Task: estimate the ML-r²SCAN result for LiSrYO3 (space group Pnma).
Answer: average electron effective mass 0.83 m0

Task: estimate the ML-r²SCAN result for orthorhombic gallium tantalate (space group Cmcm).
Answer: average electron effective mass 0.89 m0

Task: estimate the ML-r²SCAN result for BaZr4(PO4)6 (space group R-3).
Answer: average electron effective mass 12.0 m0

Q: What does ML-r²SCAN give for triclinic rubidium pyroselenite (space group P1)?
A: The average electron effective mass is 2.56 m0.

Task: estimate the ML-r²SCAN result for orthorhombic CuZr2N3 (space group Immm).
Answer: average electron effective mass 0.49 m0

Task: estimate the ML-r²SCAN+rVV10 result for P13H12ClN3O3 (space group Cc).
Answer: average electron effective mass 7.4 m0

Q: What does ML-r²SCAN+rVV10 give for monoclinic SrAl2Br8 (space group C2/m)?
A: The average electron effective mass is 0.44 m0.

Q: What does ML-r²SCAN give for triclinic KBi(IO3)3(OH) (space group P-1)?
A: The average electron effective mass is 1.59 m0.